ML estimates for possibly hypothetical materials.

1. CaPdAu3 [Cmcm], Pd/Ca site exchange, charge: 0: ML-r2SCAN meta-GGA energy to exchange two nearby atoms 1.6 eV
2. Zn2AsN3 [Cmc21], As/Zn site exchange, charge: 0: ML-r2SCAN meta-GGA energy to exchange two nearby atoms 3.8 eV